Values estimated by a neural network for known or invented materials (not calculations).

We ran ML-DFT-r2SCAN on trigonal Sm9Zn3Fe2Ge4C3 (space group P-3m1) and found that its K_0 is 80 GPa.